Surrogate-model predictions

{"compound": "HfN(100) (Fm-3m)/Zr5Te6(11-20) (P-3m1) interface", "method": "estimated r2SCAN+rVV10", "work of separation [J m⁻²]": 1.74}
{"compound": "ScSb(100) (Fm-3m)/Fe4N(100) (Pm-3m) interface", "method": "estimated r2SCAN+rVV10", "work of separation [J m⁻²]": 2.64}
{"compound": "HoTl(100) (Pm-3m)/W5Si3(110) (I4/mcm) interface", "method": "estimated r2SCAN+rVV10", "work of separation [J m⁻²]": 3.55}
{"compound": "F-43m BeS(111)B on R-3m RbHoO2(0001)", "method": "estimated r2SCAN+rVV10", "work of separation [J m⁻²]": 0.35}